Surrogate-model predictions

We ran ML-predicted HSE06 hybrid DFT on interstitial Co neighboring a lattice vacancy in elemental silicon-I (remark: shallow levels aren't counted) and found that its E(0/+1) - E_VBM is 0.13 eV.